Estimates for ideal, clean interfaces

| Crystal | Functional | Remark | Work of separation [J/m²] |
|---|---|---|---|
| La (111) on a BaF2 (111) (fluorite type) substrate | ML-r2SCAN+rVV10 | this method failed a lab check: a work of adhesion's change between two substrates | 0.7 |
| rhombohedral PtTe (0001)/cubic Ti2C (111) interface | ML-r2SCAN+rVV10 | - | 2.8 |